## amorphous Si12.8W11.6Al6.1O69.5
ML-r2SCAN+rVV10 results
remark: a learned potential made the glass
modulus of elasticity: 47 GPa

## Bi(0001)/MgTiO3(0001) (ilmenite structure)
ML-r2SCAN+rVV10 results
remark: this method failed a lab check
interface separation energy: 0.4 J/m²